Estimates, from a fitted model

Columns: ML-estimated θ_D [kelvins]; ML-estimated ΔH_f [eV per atom]; ML-estimated volume modulus [GPa]
TaB0.6Ge0.4: 450 -0.67 250
SnNi4B: 360 -0.29 190
Rb5CdCl7: 170 -2.08 17
Pt7Zr3: 280 -1.02 210
Nd0.85Fe4Sb10.8Sn1.2: 290 -0.21 90
YZnGe: 350 -0.72 80
Zn0.4Cd0.6SiAs2: 300 -0.22 75
NiSn3: 250 -0.19 80